Rough figures, taken from calculations and perturbed at random

approximate DFT-HSE06 run on hexagonal La2O3 in P-3m1, Zr on La's site next to interstitial H finished: binding energy (positive if they attract) (Zr_La(-1) + H_i(-1) → Zr_La–H_i(-2)) = 0.1 eV
approximate DFT-HSE06 run on wurtzite GaN in P63mc, C on Ga's site next to F on N's site finished: binding energy (positive if they attract) (C_Ga(+1) + F_N(0) + e⁻ → C_Ga–F_N(0)) = 1.86 eV
approximate DFT-HSE06 run on monoclinic HfO2 in P21/c, Ba substituting for Hf neighboring F substituting for O (Ba_Hf–F_O) finished: binding energy (positive if they attract) (Ba_Hf(-2) + F_O(-1) → Ba_Hf–F_O(-3)) = 0.74 eV
approximate DFT-HSE06 run on zinc-blende GaAs in F-43m, Si on As's site next to Si on As's site finished: binding energy (positive if they attract) (Fermi level at the conduction band's bottom) = -0.19 eV
approximate DFT-HSE06 run on bixbyite In2O3, W substituting for In neighboring the H interstitial (W_In–H_i) finished: binding energy (positive if they attract) (W_In(+3) + H_i(+1) → W_In–H_i(+4)) = -0.81 eV
approximate DFT-HSE06 run on zinc-blende ZnTe, P substituting for Te neighboring P substituting for Te (P_Te–P_Te) finished: binding energy (positive if they attract) (between neutral defects) = 0.29 eV
approximate DFT-HSE06 run on 4H-SiC in P63mc, F substituting for C neighboring Sc substituting for Si (F_C–Sc_Si) finished: binding energy (positive if they attract) (F_C(+3) + Sc_Si(-1) → F_C–Sc_Si(+2)) = 2.96 eV
approximate DFT-HSE06 run on α-quartz SiO2 in P3221, C substituting for O neighboring the Li interstitial (C_O–Li_i) (remark: the host may rearrange around Li_i(-1)) finished: binding energy (positive if they attract) (Fermi level at the conduction band's bottom) = 0.59 eV
approximate DFT-HSE06 run on α-Al2O3 in R-3c, Al vacancy neighboring an O vacancy (V_Al–V_O) (remark: v_Al can rearrange into a lower defect) finished: binding energy (positive if they attract) (v_Al(-3) + v_O(+1) → v_Al–v_O(-2)) = 1.59 eV
approximate DFT-HSE06 run on ordered Hf0.5Zr0.5O2 in Pc, Ta substituting for Hf neighboring an O vacancy (Ta_Hf–V_O), chemically ordered alloy finished: binding energy (positive if they attract) (Ta_Hf(0) + v_O(0) → Ta_Hf–v_O(0)) = 0.62 eV
approximate DFT-HSE06 run on InGaZnO4 in P2/m, F on O's site next to N on O's site, an ordered alloy finished: binding energy (positive if they attract) (between neutral defects) = 1.46 eV
approximate DFT-HSE06 run on zinc-blende InP in F-43m, Mg on In's site next to a vacancy of In (remark: Mg_In–v_In(0) can rearrange into a lower defect; the host may rearrange around Mg_In–v_In(0); Mg_In–v_In can rearrange into a lower defect; v_In(0) can rearrange into a lower defect; the host may rearrange around v_In(0); v_In can rearrange into a lower defect) finished: binding energy (positive if they attract) (Fermi level at the valence band's top) = 2.02 eV